Ac3OsBr3 (space group P2_1/m) by ML-r²SCAN+rVV10 => estimated energy gap 0.04 eV
CdSiAs2(101) [I-42d]/Xe(110) [Fm-3m] heterointerface by ML-r²SCAN+rVV10 with HSE06 band edges => valence-band offset (CdSiAs2 minus Xe) 3.25 eV
a-S46Sb30Y24 by ML-r²SCAN+D3 (remark: a learned potential made the glass) => energy of formation -0.96 eV per atom
La4Bi3S (space group I4/mmm) by ML-DFT-r2SCAN => Drude plasma frequency calculated with r2SCAN 2.72 eV
Mn3SeS2 (space group Fdd2) by ML-r²SCAN+rVV10 => κ_L (avg., isotopically pure, 300 K, r2SCAN-BTE) 5.6 W/m-K
amorphous C63Si37 at 2.486 g/cm³ by ML-r²SCAN+rVV10 (remark: a learned potential made the glass) => formation energy E_f 0.47 eV per atom
LiMgAs (space group I-4m2), interstitial As by ML-r²SCAN with HSE06 band edges (remark: further charges may be stable) => E(+1/0) - E_VBM 0.95 eV
C2H6N4NaO4P (space group C2/c) by ML-DFT-HSE06 => estimated energy gap 6.60 eV